Surrogate-model predictions

polar orthorhombic HfO2, Mo_Hf-Sr_Hf pair
functional: ML-HSE06
energy released by the reaction Mo_Hf(0) + Sr_Hf(-2) → Mo_Hf–Sr_Hf(-2): 0.15 eV